Estimated by a model fitted to DFT

Crystal; Method; Remark; Work of separation [J/m²]
YB₆(111)/ZnFe₂O₄(111) interface; ML-estimated r2SCAN+rVV10; this method failed a lab check: work of separation; 1.58
P6/mmm TiB2(10-12) on Imma Zn2SnO4(010) [spinel (110)]; ML-estimated r2SCAN+rVV10; this method failed a lab check: work of separation; 3.94
P21/m TaSe3(001) on P4/nmm LaOF(100); ML-estimated r2SCAN+rVV10; this method failed a lab check: work of separation; 0.52
LuMg(100)/monoclinic Ga₂O₃(100) interface; ML-estimated r2SCAN+rVV10; this method failed a lab check: work of separation; 2.72
AlP(110)/ZnSiAs₂(100) interface; ML-estimated r2SCAN+rVV10; -; 0.73
Pt₂Si(101)/RbErO₂(0001) interface; ML-estimated r2SCAN+rVV10; this method failed a lab check: work of separation; 0.5
c-BN(110)/RbErS₂(0001) interface; ML-estimated r2SCAN+rVV10; -; 0.33
CeO₂(110)/CdTe(110) interface; ML-estimated r2SCAN+rVV10; -; 0.45
ZrC(100)/MgSb₂O₆(100) interface; ML-estimated r2SCAN+rVV10; this method failed a lab check: work of separation; 1.87
R-3m RbLaSe2(10-14) on F-43m ZnTe(110); ML-estimated r2SCAN+rVV10; -; 0.41
Pd(111) on Sn-terminated SrSnO₃(010) (orthorhombic perovskite structure); ML-estimated r2SCAN+rVV10; this method failed a lab check: a work of adhesion's change between two substrates; 1.8
P42/mnm MoO2(100) on Fm-3m K2O(110); ML-estimated r2SCAN+rVV10; this method failed a lab check: work of separation; 1.13
HoTl(110)/Tm(101̄0) interface; ML-estimated r2SCAN+rVV10; -; 2.18
Pt₂Si(112)/TmMg(100) interface; ML-estimated r2SCAN+rVV10; -; 3.95
LaNi₂(110)/V₂C(010) interface; ML-estimated r2SCAN+rVV10; -; 3.7
InN(112̄0)/cubic SrZrO₃(100) interface; ML-estimated r2SCAN+rVV10; -; 2.35